| Crystal | Space group | Theory | Largest longitudinal e [C/m²] |
|---|---|---|---|
| tetragonal Ag4HfS4 | I-42m | ML-r2SCAN+rVV10 and r2SCAN | 0.27 |